ML-DFT-r2SCAN gives KDy(BO$_{3}$)$_{2}$ (C2/c, monoclinic) a strongest infrared line's intensity of 2650 km/mol. ML-r2SCAN+rVV10 predicts that Cs3Bi5Cu2S10 (Pnnm) has a hole mass (along c) of 2.5 m_e.